{"formula": "junction between β-(AlxIn1−x)2O3 (x = 0.75) and β-Al0.25In0.25Ga1.5O3 grown on β-Al0.25Ga1.75O3(010)", "xc": "an ML model of a dielectric-dependent hybrid with spin–orbit coupling", "remark": "this method failed a lab check", "hole barrier from the first layer into the second [eV]": -0.25}
{"formula": "Zr4CoS8", "sg": "C2/m, No. 12", "case": "(10-1) face", "xc": "an ML model of the study of adsorption in HSE06+D4 (starting from r2SCAN's structures)", "adsorption energy of O by HSE06+D4 [eV]": 0.32}
{"formula": "GaCoTi", "sg": "Pnma, No. 62", "xc": "ML-LDA", "shear modulus [GPa]": 55}
{"formula": "Ba4La15Sm5Ga12", "sg": "Pc", "xc": "ML-r²SCAN", "plasma frequency [eV]": 1.09}
{"formula": "PdNi6Cr2", "sg": "I4_132, No. 214", "xc": "ML-r²SCAN", "estimated band gap [eV]": 0.00}
{"formula": "CsBiMgI6", "sg": "P312", "xc": "ML-r2SCAN+rVV10", "estimated band gap [eV]": 3.15}
{"formula": "In2GeS4", "sg": "Pnma, No. 62", "case": "at 300 K", "xc": "ML-r²SCAN", "isotopically pure lattice thermal conductivity [W/(m K)]": 2.32}
{"formula": "YNiAl4Si2", "sg": "R-3m", "case": "(21-31) surface", "xc": "ML-r²SCAN", "surface energy [J/m2]": 1.33}
{"formula": "Sn4NaK3O6", "sg": "R3, No. 146", "xc": "ML-r²SCAN", "electronic permittivity": 4.48}
{"formula": "Sn7InTaRh7Sb16", "sg": "P1, No. 1", "xc": "ML-r2SCAN+rVV10", "energy of formation [eV/atom]": -0.30}
{"formula": "Si", "sg": "P6_3/mmc, No. 194", "case": "substitutional vanadium, in the growth that favours it most", "xc": "ML-r2SCAN with HSE06 band edges", "remark": "further charges may be stable", "formation energy with Fermi level in mid gap [eV]": 3.20}
{"formula": "Ga2HgMg5", "sg": "I4/mcm, No. 140", "case": "(100) face", "xc": "ML-r²SCAN", "surface energy [J/m2]": 0.72}
{"formula": "amorphous Si36H38C19N7 at 2.464 g/cm³", "xc": "ML-r²SCAN", "remark": "a learned potential made the glass", "static dielectric constant": 8.7}
{"formula": "Zn2NbMg4Li3Se16", "sg": "P2_1, No. 4", "case": "(001) face", "xc": "ML-r2SCAN+rVV10", "ionization energy [eV]": 5.43}
{"formula": "amorphous Si56Al34Zr6Mg4 oxide", "xc": "ML-r²SCAN", "remark": "a learned potential made the glass", "static dielectric constant": 5.80}
{"formula": "Cmce LaOS(201) on C2/c MgGeO3(11-1)", "xc": "ML-r2SCAN+rVV10", "remark": "this method failed a lab check", "work of separation [J/m²]": 1.19}